Surrogate-model predictions

formula; space group; case; functional; result
hafnium oxide HfO2; Pca2_1; Hf_O-Lu_Hf associate; ML-predicted HSE; complex binding energy (energy released on pairing) for neutral pair from neutral constituents 3.8 eV
theta-Al2O3; -; C_O-V_O associate; ML-HSE; complex binding energy (energy released on pairing) for EF at midgap 1.35 eV
monoclinic ZrO2; P2_1/c; Ga_Zr-V_Zr associate; ML-estimated HSE; complex binding energy (energy released on pairing) for Ga_Zr^1- + V_Zr^4- → (Ga_Zr–V_Zr)^5- -0.16 eV
bixbyite In2O3; Ia-3; interstitial I (I_i) diffusion, q=-1; estimated r²SCAN; migration barrier 1.64 eV
3C-SiC; -; In_Si-V_Si associate; ML-HSE; complex binding energy (energy released on pairing) for EF at midgap 0.23 eV